Approximate values: calculated results with some random noise added.

For a system consisting of a F–F defect pair (F_O–F_O) in quartz-type GeO2, the approximate HSE06 hybrid DFT pair binding energy for neutral defects (positive if bound) is about 2.7 eV.
In this work, the pair binding energy for neutral defects (positive if bound) for an Al–As defect pair (Al_Ge–As_Ge) in rutile GeO2 (P4_2/mnm) at the approximate HSE06 hybrid DFT level is 3.79 eV.
Turning to Cl on O's site next to N on O's site in α-Al2O3 (R-3c), the approximate HSE06 hybrid DFT pair binding energy for neutral defects (positive if bound) amounts to about 5.80 eV.
With the approximate HSE06 hybrid DFT functional, the pair binding energy for neutral defects (positive if bound) for a Se–vacancy defect pair (Se_S–v_Mo) in molybdenite (MoS2) (P6_3/mmc) works out to about -0.15 eV.
In the approximate HSE06 hybrid DFT description of a Cd–Mg defect pair (Cd_Ga–Mg_Ga) in zinc-blende GaP (F-43m), the pair binding energy for neutral defects (positive if bound) is 0.26 eV.
Note that the approximate HSE06 hybrid DFT pair binding energy for neutral defects (positive if bound) for a La–vacancy defect pair (La_Sr–v_Sr) in antiferrodistortive SrTiO3 (remark: sensitive to the host's soft mode; the perfect host can distort, which the reference lacks; the host may rearrange around v_Sr(0)) is 2.44 eV.
